Surrogate-model predictions

Q: What does ML-HSE06 give for a nearest-neighbor pair of a fluorine interstitial and strontium in place of one silicon atom in α-quartz SiO2?
A: The neutral binding energy is 2.3 eV.

Q: What does estimated HSE06 give for C on As's site next to Li on Ga's site in zinc-blende GaAs (remark: shallow levels aren't counted)?
A: The transition level below conduction band (0/-1) is 1.26 eV.

Q: What does estimated HSE06 give for an extra Ni atom between lattice sites next to C at a site normally held by O in rutile GeO2 (P42/mnm) (remark: shallow levels aren't counted)?
A: The transition level above valence band (+1/0) is 2 eV.

Task: estimate the ML-HSE06 result for interstitial H next to interstitial Hf in monoclinic HfO2.
Answer: charge-conserving binding energy for H_i(-1) + Hf_i(0) → H_i–Hf_i(-1) 0.85 eV

Q: What does estimated r2SCAN give for Cl_N bound to a nearest-neighbour N vacancy in charge state +1 in BN (zinc-blende)?
A: The activation energy for migration is 7.37 eV.

Q: What does ML-HSE06 give for a nearest-neighbor pair of interstitial Co and Na on the Ce site in ceria (CeO2) (Fm-3m)?
A: The binding energy associated with Na_Ce(-3) + Co_i(+3) → Na_Ce–Co_i(0) is 2.39 eV.

Task: estimate the surrogate HSE06 result for a nearest-neighbor pair of a Hf atom occupying a Ga site and a Cu_Ga substitution in β-Ga2O3 (remark: shallow levels aren't counted).
Answer: +1/0 thermodynamic level (from VBM) 1.31 eV

Q: What does ML-HSE06 give for a complex of an extra, interstitial Be atom and a K atom at an interstitial site in tetragonal SrTiO3 (I4/mcm)?
A: The complex binding energy for total charge +3 is -0.07 eV.

Q: What does ML-predicted HSE06 give for a Cl atom occupying an O site next to a Ga atom occupying an O site in θ-Al2O3?
A: The energy gain upon Cl_O(+1) + Ga_O(-1) → Cl_O–Ga_O(0) is 1.05 eV.

Q: What does estimated HSE06 give for a Mg atom occupying a Ga site paired with a Ga vacancy in alpha-GaN?
A: The binding energy (positive if they attract) (between neutral defects) is 1.15 eV.

Q: What does estimated HSE06 give for Cd occupying one In site and Al at a site normally held by In side by side in zinc-blende InP?
A: The E_B (neutral) is 0.01 eV.

Q: What does ML-r2SCAN give for the Mg_Zr–V_Zr complex carrying total charge -6 in ZrO2 (P42/nmc) (tetragonal)?
A: The rate-limiting migration barrier is 2.6 eV.

Task: estimate the ML-estimated HSE06 result for one O atom in place of a host C atom in the first coordination shell of one N atom in place of a host C atom in C (Fd-3m).
Answer: charge-conserving binding energy for N_C(+1) + O_C(0) → N_C–O_C(+1) 2.51 eV

Task: estimate the ML-HSE06 result for substitutional Hf on the Ga site with an extra Cl atom between lattice sites as its nearest neighbour in zinc-blende GaP.
Answer: binding energy (positive if they attract) (Hf_Ga(+1) + Cl_i(0) → Hf_Ga–Cl_i(+1)) 0.37 eV

Q: What does estimated HSE06 give for a complex of Na on the Mg sublattice and an extra K atom between lattice sites at nearest-neighbour separation in rock-salt MgO (remark: shallow levels aren't counted)?
A: The thermodynamic +1/0 level above the valence band is 0 eV.

Q: What does ML-predicted r2SCAN give for F_i with charge -1 in zinc-blende GaSb?
A: The diffusion barrier is 0.93 eV.

Task: estimate the estimated HSE06 result for the La_Sn substitutional defect and an extra O atom between lattice sites on neighbouring sites in rutile SnO2 (P42/mnm).
Answer: binding energy (positive if they attract) (between neutral defects) 1.37 eV

Q: What does ML-estimated HSE06 give for Be at a site normally held by Si and the P_N substitutional defect side by side in beta-Si3N4?
A: The binding energy of the pair in charge state +4 is 5.83 eV.

Task: estimate the surrogate HSE06 result for Ca on Ti's site next to P on Ti's site in anatase (TiO2).
Answer: binding energy when E_F lies at mid-gap 0.56 eV

Q: What does ML-predicted HSE06 give for a defect pair of interstitial H and interstitial vanadium in hexagonal La2O3?
A: The binding energy for neutral pair from neutral constituents (positive means attraction) is 2.94 eV.

Q: What does ML-HSE06 give for substitutional K on the In sublattice next to substitutional La on the In sublattice in bixbyite In2O3 (Ia-3)?
A: The binding energy evaluated at mid-gap is 0.05 eV.

Q: What does estimated HSE06 give for one N atom in an interstitial position with the Fe interstitial as its nearest neighbour in zinc-blende BAs?
A: The stabilization energy of the pair in Fe_i(0) + N_i(-1) → Fe_i–N_i(-1) is 0.9 eV.

Task: estimate the ML-predicted HSE06 result for substitutional Si on the Zn site paired with the Na_i defect at nearest-neighbour distance in wurtzite ZnO (P63mc).
Answer: binding energy (positive if they attract) (Fermi level at mid-gap) -1.04 eV

Q: What does ML-HSE06 give for a complex of Ca on the Zn site and Si in place of one Te atom in ZnTe (F-43m)?
A: The binding energy with pair and constituents neutral is 0.38 eV.

Task: estimate the estimated HSE06 result for B on Ga's site next to interstitial F in CuAu-type InGaAs2 (an ordered alloy).
Answer: binding energy for all-neutral constituents 0.25 eV

Task: estimate the surrogate HSE06 result for a complex of interstitial H and interstitial Co at nearest-neighbour separation in 4H-SiC.
Answer: neutral complex dissociation energy 2.56 eV

Q: What does ML-predicted r2SCAN give for the -2 state of diffusing Si interstitials in wurtzite AlN?
A: The kinetic barrier to long-range diffusion is 1.34 eV.

Task: estimate the surrogate HSE06 result for the Si monovacancy with Sn occupying one Hf site as its nearest neighbour in hafnon, HfSiO4.
Answer: energy lowering upon pairing, Sn_Hf(0) + v_Si(-4) → Sn_Hf–v_Si(-4) 0.37 eV

Q: What does surrogate HSE06 give for the first-neighbour pair formed by one Cd atom in place of a host Zr atom and Sr occupying one Hf site in HfZrO4 (Pc) (an ordered alloy)?
A: The binding energy (attraction positive) for Cd_Zr(0) + Sr_Hf(0) → Cd_Zr–Sr_Hf(0) is 0.93 eV.

Q: What does ML-estimated HSE06 give for the Mn_La-Cl_i pair in rhombohedral LaAlO3 (R-3c)?
A: The binding energy (positive if they attract) (Mn_La(-1) + Cl_i(+1) → Mn_La–Cl_i(0)) is 1.49 eV.

Q: What does surrogate r2SCAN give for Cu on the N site paired with a N vacancy in TaN (WC-type)?
A: The kinetic barrier to long-range diffusion is 4.55 eV.

Task: estimate the surrogate hybrid DFT (HSE06) result for a pair made of a substitutional Si dopant and vanadium at an interstitial site in alpha-germanium.
Answer: association energy (neutral defects, positive = bound) 0.13 eV